Machine-learning estimates, not calculations

1. polar orthorhombic HfO2 in Pca21, complex of substitutional Ta on the Hf sublattice and a K interstitial: estimated HSE06 (remark: shallow levels aren't counted) 0/-2 thermodynamic level (from VBM) 5.01 eV
2. HfZrO4 in Pc, Ga on Zr's site next to interstitial Fe, an ordered alloy: surrogate HSE06 (remark: shallow levels aren't counted) location of ε(+2/+1) above the valence band edge 2.15 eV
3. 4H-SiC, interstitial N atom and Fe on the C sublattice on neighbouring sites: estimated HSE06 (remark: shallow levels aren't counted) ε(0/-1) − E_V 2.05 eV
4. β-Ga2O3, In_Ga-Ni_i pair: ML-estimated HSE06 (remark: shallow levels aren't counted) transition level for +1/0 relative to the VBM 3.22 eV
5. α-GaN, Cu interstitial beside Na replacing a Ga atom: ML-estimated HSE06 (remark: shallow levels aren't counted) transition level above valence band (0/-1) 1.63 eV
6. zinc-blende AlAs, Mg on the Al sublattice adjacent to the Ti-on-Al substitution: ML-predicted HSE06 (remark: shallow levels aren't counted) 0/-1 level, VBM-referenced 1.37 eV
7. diamond cubic Si in Fd-3m, Fe_i interstitial beside a Cu_i interstitial: ML-HSE06 (remark: shallow levels aren't counted) position of the +1/0 level above the VBM 0.92 eV
8. beta-Si3N4 in P63/m, Ca on the Si sublattice next to the O_i defect: ML-predicted HSE06 (remark: shallow levels aren't counted) 0/-1 level relative to the VBM 1.49 eV
9. 2H-MoS2 in P63/mmc, Na on Mo's site next to W on Mo's site: surrogate HSE06 (remark: shallow levels aren't counted) transition level above valence band (-1/-2) 0.65 eV
10. 2H-WSe2 in P63/mmc, complex of C replacing a Se atom and a Se vacancy: ML-HSE06 (remark: shallow levels aren't counted) 0/-1 thermodynamic level (from VBM) 0.84 eV
11. rutile SnO2, Ta occupying one Sn site adjacent to a single Mn atom replacing Sn: surrogate HSE06 (remark: shallow levels aren't counted) transition level above valence band (+1/0) 1.88 eV
12. bixbyite In2O3 in Ia-3, sodium on the indium site next to the indium vacancy: surrogate HSE06 (remark: shallow levels aren't counted) ε(+2/+1) referenced to the valence band edge 0.18 eV